Estimates, from a fitted model

For each compound: ML-estimated Debye temperature θ_D [K]; ML-estimated T_m [K]; ML-estimated volume per atom [Å³/atom]; ML-estimated heat of formation [eV/atom]
SrSnNi: 230 1300 24.7 -0.49
La₆Os₆C: 180 1700 22.7 -0.25
LaScMn₂Ge₃Pd: 310 1500 18.62 -0.71
FeGe₃P₃: 470 1100 16.79 -0.22
TePdPt: 200 1300 18.14 -0.31
K₂PdSe₂: 200 1000 27.1 -1.00
Ni₇B₃: 500 1400 8.95 -0.26
ZrAs₁.₃In₀.₁Se₀.₅: 320 1800 20.2 -1.13
V₄Mg₀.₇Al₀.₃C₂.₆₉: 690 2200 11.01 -0.51
Ce2IrSi2Ge: 280 1800 20.9 -0.95
LiSrFe: 190 800 27.7 0.10
CaRh₃: 310 1700 16.54 -0.27
Pb0.7Sn0.18Se0.82Te0.3: 160 1000 29.5 -0.43
V₇Fe₃B₈ (P6/mmm): 830 2400 9.32 -0.69
Nb₂SnB (P6₃/mmc): 380 2000 15.88 -0.49
TiSiPd₂: 260 1800 14.40 -0.75
Sr₂CuTe₀.₅₈W₀.₄₂O₆: 400 1800 12.49 -2.31
TbP₆Sn₆: 290 1000 23.2 -0.35
LuPd₄: 270 1900 16.45 -0.67
Ir₇Zr₃ (I4̄3m): 290 2400 16.23 -0.72
CsLu₂Cu₃S₅: 250 1500 20.8 -1.40
LaPd₂Sn₂: 220 1600 22.3 -0.86
DyMo2Si2C (P4/mmm): 410 2100 15.28 -0.52
NaEuGe₂O₆: 390 1500 13.14 -2.44